# Approximate values from a learned model for known or invented materials (not calculations)

With ML-r2SCAN+rVV10, we obtain for Fr6K3GaSb4 (space group P6_3/mmc) a transverse sound velocity of 1.31 km s⁻¹. With ML-r2SCAN+rVV10, we obtain for Y6As3Te2Ho (space group C2/m) a (ρλ)_max (worst transport axis) of 36.3 ×10⁻¹⁶ Ω m².